monoclinic ZnPt3Mo4 (space group Pm, no. 6) by ML-r²SCAN → electrical resistivity times electron MFP 14 ×10⁻¹⁶ Ω m²
monoclinic Hf2PtCu (space group P2_1/m, no. 11) by ML-r²SCAN → electrical resistivity times electron MFP 19 ×10⁻¹⁶ Ω m²
orthorhombic MgRuP3 (space group Cmcm, no. 63) by ML-r²SCAN → electrical resistivity times electron MFP 25 ×10⁻¹⁶ Ω m²
trigonal Hf2TiHg3B4 (space group P-3m1, no. 164) by ML-r²SCAN → electrical resistivity times electron MFP 18 ×10⁻¹⁶ Ω m²
hexagonal Pt5CdIn3 (space group P6_3/mcm, no. 193) by ML-r²SCAN → electrical resistivity times electron MFP 16 ×10⁻¹⁶ Ω m²
rhombohedral manganese diselenide (space group R-3m, no. 166) by ML-r²SCAN+rVV10 → electrical resistivity times electron MFP 58 ×10⁻¹⁶ Ω m²
tetragonal Sr2Th2GeSe3 (space group I4/mmm, no. 139) by ML-r²SCAN → electrical resistivity times electron MFP 23 ×10⁻¹⁶ Ω m²
hexagonal CoSn7Pd (space group P-62m, no. 189) by ML-r²SCAN → electrical resistivity times electron MFP 16 ×10⁻¹⁶ Ω m²
YMg6Sn6 (space group P4/m) by ML-r²SCAN → electrical resistivity times electron MFP 16 ×10⁻¹⁶ Ω m²
Y5SbTe5 (space group C2/m) by ML-r²SCAN+rVV10 → electrical resistivity times electron MFP 31 ×10⁻¹⁶ Ω m²
Ti5Zr6Fe (space group Immm) by ML-r²SCAN → electrical resistivity times electron MFP 17 ×10⁻¹⁶ Ω m²
Mg3RuIr3Sb2 (space group P-62m) by ML-r²SCAN → electrical resistivity times electron MFP 18 ×10⁻¹⁶ Ω m²